Surrogate-model predictions

Formula; Case; Method; Binding energy (positive if they attract) (O_C(+1) + Fe_i(0) → O_C–Fe_i(+1)) [eV]
4H-SiC; Fe interstitial and the O-on-C substitution on neighbouring sites; ML-predicted HSE06; 1.18